Surrogate-model predictions

surrogate r2SCAN predicts that S on the As site paired with a As vacancy, q = 0 in AlAs (F-43m) (zinc-blende) has a migration barrier of 2.56 eV.

ML-predicted r2SCAN gives Pt on interstitial sites in charge state +2 in AlN (wurtzite) a kinetic barrier to long-range diffusion of 1.69 eV.

ML-predicted r2SCAN predicts that the +1 state of Mn_C + V_C complex in SiC (F-43m) (3C) has a migration barrier of 4.96 eV.

ML-estimated HSE06 gives Sn atom at an interstitial site, q = 0 in rhombohedral LiTaO3 a rate-limiting migration barrier of 0.76 eV.

ML-HSE06 gives interstitial Ni atoms, q = +2 in tetragonal ZrO2 an energy barrier for diffusion (excluding formation) of 2.25 eV.

ML-r2SCAN gives the 0 state of mobile interstitial Pd in zinc-blende CdTe a migration enthalpy of 0.47 eV.

ML-predicted r2SCAN predicts that the interstitial Sb atom in charge state +1 in Al2O3 (R-3c) (corundum) has a migration barrier of 2.12 eV.

ML-estimated r2SCAN predicts that Ta migration by the interstitial mechanism in ZnS (F-43m) (zinc-blende, charge +1) has a diffusion barrier of 1.13 eV.

estimated r2SCAN gives diffusing Hf interstitials carrying total charge +2 in bixbyite In2O3 an activation energy for migration of 1.94 eV.

ML-predicted HSE06 gives Cl hopping via vacancies in TiO2 (I41/amd) (anatase, on O's site, paired with a vacancy of O, charge +1) a migration barrier of 2.77 eV.

estimated r2SCAN predicts that K_Ga–V_Ga pair in the -5 charge state in GaP (F-43m) (zinc-blende) has a diffusion barrier of 2.35 eV.

ML-predicted r2SCAN predicts that Ru on the Si site paired with a Si vacancy in CoSi2 (Fm-3m) (fluorite-type) has a migration barrier of 1.99 eV.

ML-predicted r2SCAN gives mobile interstitial Ru in charge state 0 in Ge (diamond-cubic) a migration energy of 0.74 eV.

surrogate HSE06 predicts that the W interstitial with charge 0 in Y2O3 (Ia-3) (bixbyite) has an energy barrier for diffusion (excluding formation) of 2.03 eV.

ML-predicted r2SCAN gives Ru interstitial carrying total charge +3 in HfO2 (polar orthorhombic) an energy barrier for diffusion (excluding formation) of 3.04 eV.

ML-HSE06 gives S_O with a neighbouring V_O [+2] in ZrSiO4 (zircon-type) an energy barrier for diffusion (excluding formation) of 2.38 eV.

estimated r2SCAN gives substitutional W on the N sublattice diffusing with a N vacancy in TiN (rock-salt) a rate-limiting migration barrier of 3.88 eV.

ML-predicted HSE06 gives interstitial W in the +3 charge state in ZnSe (zinc-blende) a kinetic barrier to long-range diffusion of 1.33 eV.

ML-predicted r2SCAN predicts that Mg on Zn moving with a neighbouring V_Zn in the -2 charge state in zinc-blende ZnTe has a rate-limiting migration barrier of 1.28 eV.

ML-estimated r2SCAN predicts that vacancy-mediated lithium diffusion in GaN (P63mc) (wurtzite, on Ga's site, paired with a vacancy of Ga, charge -5) has an energy barrier for diffusion (excluding formation) of 1.98 eV.

estimated r2SCAN gives Ru(i)^+3 in YOF (rhombohedral) a migration barrier of 2.51 eV.

ML-estimated r2SCAN gives mobile interstitial F in fluorite-type NiSi2 a kinetic barrier to long-range diffusion of 0.71 eV.

ML-estimated r2SCAN gives Pt(i) carrying total charge 0 in zinc-blende GaSb a migration barrier of 0.56 eV.

surrogate r2SCAN gives Mg in interstitial configuration carrying total charge +2 in litharge-type SnO a rate-limiting migration barrier of 0.66 eV.

ML-predicted r2SCAN gives Mo_i(0) in ZnO (wurtzite) a rate-limiting migration barrier of 1.31 eV.

ML-predicted r2SCAN gives Pd atom at an interstitial site carrying total charge +2 in Ga2O3 (β-phase) a migration barrier of 0.78 eV.

ML-estimated r2SCAN predicts that Ni in interstitial configuration [+1] in InP (F-43m) (zinc-blende) has a diffusion barrier of 0.52 eV.

ML-predicted r2SCAN gives diffusing Ru interstitials with charge +1 in MoS2 (bulk 2H) an activation energy for migration of 1.17 eV.

estimated HSE06 gives C migration by the interstitial mechanism in SnO2 (P42/mnm) (rutile, charge +2) a hopping barrier for long-range diffusion of 1.32 eV.

ML-r2SCAN gives Y_Mg + V_Mg complex with charge -1 in MgO (rock-salt) a hopping barrier for long-range diffusion of 2.93 eV.

ML-predicted r2SCAN gives interstitial aluminum diffusion in Cu2O (Pn-3m) (cuprite, charge +1) a migration energy of 0.73 eV.

estimated r2SCAN gives the +3 state of interstitially diffusing P in GeO2 (P3121) (α-quartz) an energy barrier for diffusion (excluding formation) of 1.43 eV.